Mg5AgAs3N (space group P4/mmm) by ML-r2SCAN -> plasma frequency 3.45 eV
Rb4AuHCl2 (space group P2/m) by ML-r2SCAN+rVV10 -> mean electron effective mass 0.67 m_e